# Surrogate-model predictions for real and hypothetical materials

## C4H5NaSe6 (space group P21)
ML-r²SCAN and r²SCAN+rVV10 results
εs: 5.8

## trigonal PbSrPtO3 (space group No. 147)
ML-r²SCAN results
εs: 13

## monoclinic Cs2Sr3Ag2Sb2S10 (space group No. 12)
ML-r²SCAN and r²SCAN+rVV10 results
εs: 12

## SrCdS2 (space group Pnma)
ML-r²SCAN and r²SCAN+rVV10 results
εs: 16

## Ge7MoTe16 (space group C2)
ML-r²SCAN results
εs: 18

## X1-Tb2SiO5
ML-r²SCAN results
εs: 13

## orthorhombic NaHgAsO4 (space group No. 63)
ML-r²SCAN results
εs: 11

## Y4Sc2Bi6As3P9 (space group C2)
ML-r²SCANh results
εs: 47

## orthorhombic Cs3POS3 (space group No. 36)
ML-r²SCAN results
εs: 7

## triclinic Ba2Na3Cd4Re3O18 (space group No. 2)
ML-r²SCAN results
εs: 18

## monoclinic Tc2GaRhSi2 (space group No. 5)
ML-HSEsol results
εs: 45

## cubic SiPa2O7 (space group No. 229)
ML-r²SCAN results
εs: 21

## tetragonal MgBaSi2As4 (space group No. 82)
ML-r²SCAN results
εs: 16

## orthorhombic KWO2F3 (space group No. 74)
ML-HSEsol results
εs: 7

## monoclinic MgZn3Se2Cl4O6 (space group No. 3)
ML-r²SCAN and r²SCAN+rVV10 results
εs: 6.0

## ZnMgS2 (space group Cmme)
ML-r²SCAN and HSE06 results
εs: 7

## rhombohedral BaMn2Zn2Ru2O9 (space group No. 161)
ML-r²SCAN results
εs: 23

## rhombohedral potassium bromate (space group No. 160)
ML-r²SCAN results
εs: 6.2

## orthorhombic RbCrInCuO4 (space group No. 62)
ML-r²SCAN+U and HSE06 results
εs: 10

## cubic Sr2CaTeO6 (space group No. 225)
ML-r²SCAN results
εs: 21

## LuAl3O6 (space group P42/nmc)
ML-r²SCAN results
εs: 15

## monoclinic YbEu4P5O20 (space group No. 4)
ML-r²SCAN results
εs: 11

## trigonal AlCrWO6 (space group No. 164)
ML-r²SCAN+U and HSE06 results
εs: 20

## monoclinic CoAsP (space group No. 4)
ML-r²SCAN results
εs: 33